According to ML-r2SCAN+rVV10, amorphous Si72Sr19Na9 oxide (remark: a learned potential made the glass) has a density of 2.79 g/cm³.
At the ML-r²SCAN level, Zn dissolved in Ni at 500 K shows a free energy of segregation to grain boundaries of -0.18 eV.
At the ML-r²SCAN level, CsKGeF4 (R3m) shows a hole mass of 2.27 m_e.
At the ML-PBEsol+SOC level, ScGaTe$_2$ (R-3m) shows a resistivity at 300 K of 61 μΩ cm.